# ML estimates for materials that may not exist

## Si10H14Cl4NiN4 (C2/c, monoclinic), Vac_Si^× center, Si-rich growth conditions
ML-r2SCAN+rVV10 results
formation energy: 0.58 eV